Neural-network predictions for materials that may not exist.

Q: What does ML-r²SCAN give for Sr4Hf4O11 (strontium hafnium oxide) (space group P4_12_12)?
A: The vibrational free energy (100 K) is 49.7 meV/atom.

Task: estimate the ML-r²SCAN result for Mg2ZrSb2O7 (space group Imma).
Answer: vibrational free energy (100 K) 61.4 meV/atom